Machine-learning estimates, not calculations

ML-predicted r²SCAN+rVV10 gives hexagonal Ti2AlN(0001)/tetragonal FeNi(100) a work per unit area to separate the interface into two free surfaces of 5.2 J/m². ML-predicted r²SCAN+rVV10 predicts that tetragonal MoO2(001)/tetragonal Sr4P2O(001) (remark: this method failed a lab check: work of separation) has a work per unit area to separate the interface into two free surfaces of 1.9 J/m².